Y2MgGa4Ge3 in P-4m2, no. 115 / ML-r²SCAN / plasma energy 4.66 eV
LaGa0.75Sc0.25O3/BiInO3 interface, strained to BaSn0.5Ge0.5O3 (001) / an ML model of a dielectric-dependent hybrid with spin–orbit coupling (remark: this method failed a lab check) / ΔE_v (LaGa0.75Sc0.25O3 relative to BiInO3) -0.81 eV